Surrogate-model predictions

Pnma Sb2Se3(101) on P-4m2 InGaP2(100) [zincblende (110)] by estimated r2SCAN+rVV10 -> W$_{sep}$ 0.7 J/m2
hexagonal WN(10$\bar{1}$0)/hexagonal InGaO$_{3}$(0001) interface by estimated r2SCAN+rVV10 (remark: this method failed a lab check: work of separation) -> W$_{sep}$ 1.01 J/m2
cubic Pd$_{3}$Sn(111)/rhombohedral Ba$_{3}$P$_{2}$O$_{8}$(0001) interface by estimated r2SCAN+rVV10 (remark: this method failed a lab check: work of separation) -> W$_{sep}$ 0.52 J/m2
interface between Co(0001) and Ti-terminated Ti$_{2}$AlC(0001) by estimated r2SCAN+rVV10 (remark: this method has passed no lab check, and failed one on pairs that react) -> W$_{sep}$ 4.83 J/m2
cubic Cu$_{2}$O(110)/cubic Cs$_{2}$GeF$_{6}$(111) interface by estimated r2SCAN+rVV10 -> W$_{sep}$ 0.47 J/m2
P6/mmm YSi2(10-10) on I-42d CuGaSe2(110) by estimated r2SCAN+rVV10 (remark: this method failed a lab check: work of separation) -> W$_{sep}$ 0.69 J/m2
cubic Ni$_{3}$Si(100)/orthorhombic Pd$_{3}$Te$_{2}$(010) interface by estimated r2SCAN+rVV10 -> W$_{sep}$ 3.12 J/m2
monoclinic TiO(001)/cubic Al(100) interface by estimated r2SCAN+rVV10 -> W$_{sep}$ 1.81 J/m2